Within ML-r²SCAN, a-W₄₄Hf₉B₄₇ (at.%) (remark: a learned potential made the glass) is found to have a material density of 14.3 g cm⁻³. Within ML-r2SCAN+rVV10, Zr-Ga-W-O glass (cation ratio Zr:Ga:W = 54:26:20) (remark: a learned potential made the glass) is found to have a material density of 5.7 g cm⁻³. a-Ge₂₇As₂₁Sb₆Se₄₆ (at.%) was studied in ML-r2SCAN+rVV10 (remark: a learned potential made the glass), where its material density equals 4.7 g cm⁻³. Within ML-r²SCAN, a-W₆₃Si₁₅N₂₂ (at.%) (remark: a learned potential made the glass) is found to have a material density of 14.9 g cm⁻³. Within ML-r2SCAN+rVV10, amorphous Ga35Sn29In20Zr16 oxide (remark: a learned potential made the glass) is found to have a material density of 6.0 g cm⁻³. Within ML-r2SCAN+rVV10, a-Mg₂₉Se₆₇S₄ (at.%) (remark: a learned potential made the glass) is found to have a material density of 4.0 g cm⁻³. Within ML-r2SCAN+rVV10, amorphous Ti89La8Zr3 oxide (remark: a learned potential made the glass) is found to have a material density of 4.2 g cm⁻³. Within ML-r2SCAN+rVV10, a-Si₀.₄₁B₀.₂₄Al₀.₁₈La₀.₁₇O₀.₈N₀.₆₀₃ (remark: a learned potential made the glass) is found to have a material density of 3.5 g cm⁻³. amorphous In65Ag35 oxide was studied in ML-r2SCAN+rVV10 (remark: a learned potential made the glass), where its material density equals 7.1 g cm⁻³. a-In₅₈As₂₉Se₁₃ (at.%) was studied in ML-r2SCAN+rVV10 (remark: a learned potential made the glass), where its material density equals 6.3 g cm⁻³. a-(ZrO₂)₀.₇₂₂(La₂O₃)₀.₁₈₃(TiO₂)₀.₀₉₅ was studied in ML-r2SCAN+rVV10 (remark: a learned potential made the glass), where its material density equals 5.6 g cm⁻³. Within ML-r2SCAN+rVV10, amorphous Al93Sr7 oxynitride with 33% N (remark: a learned potential made the glass) is found to have a material density of 3.2 g cm⁻³. Fe₆₉Co₁₀B₉P₁₂ metallic glass (at.%) was studied in ML-r²SCAN (remark: a learned potential made the glass), where its material density equals 7.3 g cm⁻³. a-(La₂O₃)₀.₅₂₇(TiO₂)₀.₄₇₃ was studied in ML-r2SCAN+rVV10 (remark: a learned potential made the glass), where its material density equals 5.7 g cm⁻³. Within ML-r2SCAN+rVV10, amorphous Al16Se40Si44 (remark: a learned potential made the glass) is found to have a material density of 3.3 g cm⁻³. Within ML-r2SCAN+rVV10, a-Ge₂₉Si₄₃Te₂₈ (at.%) (remark: a learned potential made the glass) is found to have a material density of 4.4 g cm⁻³. a-Fe₆₀Si₈B₃₂ (at.%) was studied in ML-r²SCAN (remark: a learned potential made the glass), where its material density equals 6.8 g cm⁻³. Within ML-r2SCAN+rVV10, a-(BaO)₀.₄₃(TiO₂)₀.₃₃(ZrO₂)₀.₂₄ (remark: a learned potential made the glass) is found to have a material density of 4.9 g cm⁻³. a-(Al₂O₃)₀.₅₇(Y₂O₃)₀.₂₂(Sc₂O₃)₀.₁₆(Bi₂O₃)₀.₀₅ was studied in ML-r2SCAN+rVV10 (remark: a learned potential made the glass), where its material density equals 4.2 g cm⁻³. Within ML-r2SCAN+rVV10, amorphous Zn43Sn31Ga26 oxide (remark: a learned potential made the glass) is found to have a material density of 5.9 g cm⁻³. Within ML-r2SCAN+rVV10, a-In₄As₅₂Se₄₄ (at.%) (remark: a learned potential made the glass) is found to have a material density of 4.6 g cm⁻³. a-Si₃₄Te₄₁Se₁₅S₁₀ (at.%) was studied in ML-r2SCAN+rVV10 (remark: a learned potential made the glass), where its material density equals 3.8 g cm⁻³. amorphous Fe55B25Al20 was studied in ML-r²SCAN (remark: a learned potential made the glass), where its material density equals 6.1 g cm⁻³. Within ML-r2SCAN+rVV10, a-(Al₂O₃)₀.₈₅₂(ZnO)₀.₁₄₈ (remark: a learned potential made the glass) is found to have a material density of 3.3 g cm⁻³.